All results below come from a machine-learned surrogate that estimates what the named method would give; none is a calculation or measurement. Some random noise has been added.

The value we adopt for the estimated r²SCAN interfacial work of separation of Ag(111)/WB(112) with 2.6 Cl atoms per square nanometre between film and substrate (remark: not checked against measurements) is about 0.77 J/m².
System: a monovacancy with three Te substituted in its first shell in diamond cubic Si with a single Cr interstitial attached (remark: all defects neutral); functional: estimated HSE06; binding energy of the added interstitial: 1.31 eV.
Note on a F_{O}-Si_{O} pair in cuprite (Cu₂O): E_b for neutral defects (positive = bound) with estimated HSE06 is 1.70 eV.
In this work, the separation energy per unit area (after relaxation, impurity kept on the side that minimizes the energy) for Sb(0001) bonded to Mo-terminated Mo3Si(001) with 1.67 ML of C in between (remark: not checked against measurements) at the estimated r²SCAN level is 0.28 J/m².
Estimated best-site segregation energy (interface minus semiconductor interior) for Be on the Si sublattice at the interface of amorphous Al0.6Si0.4O1.7 on Si(100) (remark: an idealized interface; a learned potential made the glass) (estimated r²SCAN): -1.2 eV.
